ML-DFT-r2SCAN gives an isolated Pd impurity in wolfram a heat of solution from its element of 1.5 eV.